# Predictions of a model fitted to DFT (not first-principles results)

We ran ML-r2SCAN with HSE06 band edges on VGe2 on AlGaN2(000-1) (remark: this method failed a lab check) and found that its n-SBH is 1.69 eV.
When an Au₂Pb contact to CdS (0001) is calculated with ML-r2SCAN with HSE06 band edges (remark: this method failed a lab check), the n-SBH is 0.33 eV.
We ran ML-r2SCAN with HSE06 band edges on TiN on 3C-SiC(001) (remark: this method failed a lab check) and found that its n-SBH is 0.31 eV.
When a GdSi contact to Ge (111) is calculated with ML-r2SCAN with HSE06 band edges (remark: this method failed a lab check; 4f levels left out), the n-SBH is 0.43 eV.
When a Pt₂Te₃ contact to ZnO (0001) is calculated with ML-r2SCAN with HSE06 band edges (remark: this method failed a lab check), the n-SBH is -0.53 eV.
We ran ML-r2SCAN with HSE06 band edges on a Pd₃Sn contact to InGaP₂ (001) (remark: this method failed a lab check) and found that its n-SBH is 0.91 eV.
We ran ML-r2SCAN with HSE06 band edges on Ti3AlC2 on GaN(000-1) (remark: this method failed a lab check) and found that its n-SBH is 0.32 eV.
When a ZrPd₃ contact to Ge (111) is calculated with ML-r2SCAN with HSE06 band edges (remark: this method failed a lab check), the n-SBH is 0.61 eV.
When a MoPt₂Si₃ contact to β-Ga₂O₃ (2̄01) is calculated with ML-r2SCAN with HSE06 band edges (remark: this method failed a lab check), the n-SBH is -0.05 eV.
We ran ML-r2SCAN with HSE06 band edges on a Mo₃P contact to AlN (0001̄) (remark: this method failed a lab check) and found that its n-SBH is 2.40 eV.
When Hf2Au on O-terminated diamond(110) is calculated with ML-r2SCAN with HSE06 band edges (remark: this method failed a lab check), the n-SBH is 3.08 eV.
When an AuCu contact to β-Ga₂O₃ (010) is calculated with ML-r2SCAN with HSE06 band edges (remark: this method failed a lab check), the n-SBH is 1.30 eV.
When a CoSn₂ contact to O-terminated diamond (111) is calculated with ML-r2SCAN with HSE06 band edges (remark: this method failed a lab check), the n-SBH is 4.12 eV.
We ran ML-r2SCAN with HSE06 band edges on a NbS contact to AlGaN₂ (0001) (remark: this method failed a lab check) and found that its n-SBH is 0.73 eV.
We ran ML-r2SCAN with HSE06 band edges on a TiSi contact to ZnO (101̄0) (remark: this method failed a lab check) and found that its n-SBH is -0.17 eV.
When ZrRu2 on H-terminated diamond(001) is calculated with ML-r2SCAN with HSE06 band edges (remark: this method failed a lab check), the n-SBH is 3.66 eV.
We ran ML-r2SCAN with HSE06 band edges on a ScGa₂ contact to Si (001), with interfacial Ir (remark: this method failed a lab check) and found that its n-SBH is 0.21 eV.
We ran ML-r2SCAN with HSE06 band edges on a C₄₉-TiSi₂ contact to β-Ga₂O₃ (2̄01) (remark: this method failed a lab check) and found that its n-SBH is -0.14 eV.
We ran ML-r2SCAN with HSE06 band edges on a ScB₂ contact to AlN (0001̄) (remark: this method failed a lab check) and found that its n-SBH is 0.42 eV.
We ran ML-r2SCAN with HSE06 band edges on ScB12 on diamond(001) (remark: this method failed a lab check) and found that its n-SBH is 4.58 eV.
When a ScIr contact to Si (110), with interfacial Li is calculated with ML-r2SCAN with HSE06 band edges (remark: this method failed a lab check), the n-SBH is 0.36 eV.
When a Pt₃In contact to Si (111), with interfacial N is calculated with ML-r2SCAN with HSE06 band edges (remark: this method failed a lab check), the n-SBH is 0.75 eV.
When TaPt2 on Ga2AsP(001) is calculated with ML-r2SCAN with HSE06 band edges (remark: this method failed a lab check), the n-SBH is 1.04 eV.
We ran ML-r2SCAN with HSE06 band edges on TiSb on SiGe(001) (remark: this method failed a lab check) and found that its n-SBH is 0.52 eV.